Estimates from a network trained on simulations for known or invented materials (not calculations):

At the ML-r2SCAN+rVV10 with HSE06 band edges level, a magnesium-for-yttrium substitution in Ba2YGaTe5 [Cmc21] (at the allowed chemical potentials that minimize its formation energy) (remark: further charges may be stable) shows a formation energy with Fermi level in mid gap of 0.54 eV.